Estimates from a network trained on simulations for known or invented materials

ML-DD-RSH-CAM with spin-orbit coupling gives GeSeTe7W2Y2 (space group P422) an estimated band gap Eg of 0.8 eV.
ML-r2SCAN+rVV10 predicts that Ru4GaGe3 (space group R3) has a shear modulus of elasticity of 89 GPa.
ML-r2SCAN+rVV10 with HSE06 band edges predicts that Pd(111)/berlinite-type GaPO4(01−12) has a barrier height ΦBn of 2.9 eV.
ML-r2SCAN+rVV10 predicts that Sn(100)/β-NaFeO2-type MgSiN2(100) (remark: this method failed a lab check) has a work of interfacial separation per unit area of 1.2 J m-2.
ML-DFT (r2SCAN) gives Ba2LiMg2NbO7 (space group P6_1) an effective mass of holes of 5 m_e.
ML-r2SCAN with HSE06's shift gives amorphous Al83Si14W3 oxynitride with 23% N (remark: a learned potential made the glass; this method failed a lab check) an estimated Tauc gap of 4.8 eV.
ML-hybrid DFT (HSE06) predicts that melt-quenched amorphous Sc-Si-Al-O-N (cation ratio Sc:Si:Al = 41:34:25, N/(N+O) = 0.2) (remark: a learned potential made the glass) has an estimated band gap Eg including band-tail states of 4.3 eV.
ML-DFT (r2SCAN) predicts that a ScIn3/GaAs(100) Schottky contact has an interfacial energy of 0.2 J m-2.
ML-DFT (r2SCAN) gives BeH4Ru8Sc3(100) (space group Amm2) a workfunction of 4.1 eV.
ML-r2SCAN+rVV10 predicts that Ga(010)/TaN-terminated ε-Fe2N-type Ta2N(11−21) (remark: this method failed a lab check) has a work of interfacial separation per unit area of 2.8 J m-2.
ML-DFT (r2SCAN) predicts that Ca3O4Sr (space group P4_2/nnm) has an enthalpy of formation of -3.1 eV atom⁻¹.
ML-DFT (r2SCAN) gives TaFe2B4 (space group Immm) an estimated band gap Eg of 0.0 eV.